Estimates from a network trained on simulations for possibly hypothetical materials (not calculations):

Within ML-r²SCAN, VPd6Al intermetallic (#225) is found to have an estimated energy gap of 0.00 eV.
Within ML-r²SCAN, the (1 1 0) facet of Ni3CuY2 intermetallic (#139) is found to have a surface energy per unit area of 1.38 J m⁻².
R-3m PtTe(0001) on F-43m BP(111)B was studied in ML-r2SCAN+rVV10 with HSE06 band edges (remark: this method failed a lab check), where its Schottky barrier to the conduction band equals 1.28 eV.
Within ML-r2SCAN+U+rVV10, potassium niobium molybdenum chloride (K6NbMo3Cl18) (#194) is found to have an electron effective mass m* of 9.9 m_0.
Within ML-HSE, amorphous As41Sb25S25Se9 (remark: a learned potential made the glass) is found to have an estimated E_gap (excl. tail states) of 1.77 eV.
Within ML-r²SCAN, the (1 1 0) facet of Fr2KYH4F2 (#139) is found to have an ionisation energy of 3.88 eV.
Within ML-r²SCAN, Sb4Te2SeS3 (#26) is found to have an electronic part of the relative permittivity at the r²SCAN level of 17.9.
the cubic KMgF3(110)/cubic RbH(100) interface was studied in ML-r2SCAN+rVV10 (remark: this method failed a lab check), where its work of separation (WoS) equals 0.31 J m⁻².
glassy Ge50P27Se23 was studied in ML-r2SCAN+rVV10 (remark: a learned potential made the glass), where its formation energy equals 0.03 eV atom⁻¹.
Within ML-r2SCAN with HSE06 band edges, the TaB2–Ge(111) interface (remark: this method failed a lab check) is found to have a Schottky barrier to the conduction band of 0.65 eV.
chromium ruthenium carbide (Cr2RuC) (#160) was studied in ML-r²SCAN, where its plasma frequency equals 3.55 eV.
The point defect Mn_Ca in calcium bismuth oxide (CaBi2O4) (#12) (growth conditions most conducive to defect formation) was studied in ML-r2SCAN with HSE06 band edges (remark: further charges may be stable), where its defect formation energy at mid-gap equals -0.17 eV.
Within ML-RPBE, the (11-20) facet of BaSiC3 (#191) is found to have a carbon adsorption energy calculated with the RPBE functional of 3.45 eV.
the GaAs1−xSbx (x = 0.5)/AlAs1−xSbx (x = 0.375) heterojunction, strained to GaSb (110) was studied in ML-HSE06 + SOC (remark: this method failed a lab check), where its VBM of GaAs0.5Sb0.5 relative to AlAs0.625Sb0.375 equals 0.45 eV.
Within ML-G0W0 with spin-orbit coupling, Cs4Rb2Cd6Hg3Te8S4 (#23) is found to have an estimated energy gap of 2.30 eV.
Within ML-HSE, the (1 -1 0) facet of K2Mg3GaPCO10 (#1) (from the bulk band edges) is found to have an ionisation energy of 6.46 eV.
the Ir(111)–ZnO(10−10) (wurtzite type) interface was studied in ML-r2SCAN+rVV10 (remark: this method failed a lab check), where its interfacial cleavage energy equals 1.73 J m⁻².
Within ML-r²SCAN, the Sr_Bi + Bi_Sr antisite pair in strontium bismuth gallium oxide (Sr2BiGaO6) (#14) (charge: 0) is found to have a close anti-site pair energy of 3.57 eV.
Within ML-HSE, BaSb2Br4F6 (I-42m) is found to have an estimated energy gap of 1.48 eV.
potassium cadmium oxide (K2Cd3O4) (#15) (at 300 kelvin) was studied in ML-r²SCAN, where its monoisotopic lattice thermal conductivity equals 1.46 W m⁻¹ K⁻¹.
Within ML-r²SCAN, a film of crystalline Nb3Au on amorphous HfO2 (remark: a learned potential made the glass) is found to have an unrelaxed work of separation of 2.92 J m⁻².
Within ML-r2SCAN+rVV10, the W(110)–MgWO4(−111) (wolframite type) interface (remark: this method failed a lab check) is found to have an interfacial cleavage energy of 1.69 J m⁻².
Cmcm Hf3AlN(001) on Cmcm ZrGe2(021) was studied in ML-r2SCAN+rVV10 (remark: this method failed a lab check), where its work of separation (WoS) equals 2.83 J m⁻².
The (102) surface of Zr5Si4 (P41212) was studied in ML-r²SCAN, where its surface energy per unit area equals 2.05 J m⁻².
Within ML-r2SCAN+rVV10, the (0 0 1) facet of NiSn3Bi10P8Au15 (#5) is found to have a WF of 4.62 eV.
neptunium plutonium chloride (Np6PuCl11) (#12) was studied in ML-r2SCAN+rVV10, where its hole effective mass equals 6.1 m_0.
Within ML-HSE, La(OH)Se (#11) is found to have an estimated energy gap of 3.34 eV.
Mo in Pd at 650 K was studied in ML-r²SCAN, where its grain boundary segregation free energy equals -0.17 eV.
Within ML-PBE0, Na2HfO3 (C2/c) is found to have a static dielectric constant κ of 11.9.
Within ML-r2SCAN+rVV10, radium strontium telluride (RaSrTe2) (#166) (at 300 kelvin) is found to have a monoisotopic lattice thermal conductivity of 4.6 W m⁻¹ K⁻¹.
glassy Ge17S75Te8 was studied in ML-r2SCAN+rVV10 (remark: a learned potential made the glass), where its density equals 2.74 g/cm3.
The (105) surface of CaAu2S2 (I41/amd) (from the bulk band edges) was studied in ML-HSE, where its ionisation energy equals 5.59 eV.